All results below come from a machine-learned surrogate that estimates what the named method would give; none is a calculation or measurement. Some random noise has been added.

The predicted film-substrate work of separation (including relaxation, with the impurity remaining on the surface where it is more stable) for the In(101)/B-terminated aluminium diboride-type TaB2(0001) interface with 10.8 nitrogen atoms per square nanometre (remark: not checked against measurements), using ML-r2SCAN, is 0.52 J/m^2.
The ML-HSE06 prediction for the neutral-pair binding energy (positive when the pair is more stable than its separate neutral parts) of a defect pair in monolayer MoSe2 with the Cu_Mo substitutional defect next to chlorine on the Se sublattice is 1.8 eV.
In the ML-HSE06 description of B on Ge's site next to Ca on Ge's site in diamond-cubic Ge (Fd-3m), the binding energy of the complex (positive means attraction) for neutral pair from neutral constituents is about 0.4 eV.
According to ML-HSE06, the pairing energy (neutral pair from neutral constituents, energy cost of separating the pair) for a pair made of an interstitial C atom and an interstitial Ru atom (C(i)–Ru(i)) in Si-I equals 1.02 eV.
The short answer is that the ML-r2SCAN relaxed interfacial work of separation for an interface holding 10.1 nitrogen atoms per square nanometre between K(110) and Co2Si-type Ni2Si(100) (remark: not checked against measurements) is 1.0 J/m^2.
The short answer is that the ML-HSE06 E_bind for neutral defects (energy released on pairing) for a vacancy of P next to Pt on Ga's site in zinc-blende GaP (F-43m) is 1.53 eV.
The pairing energy for neutral defects (positive = bound) obtained with ML-HSE06 for the complex formed by an In-on-Cd substitution and a Ga-on-Cd substitution (In_Cd–Ga_Cd) in CdTe is about 0.3 eV.
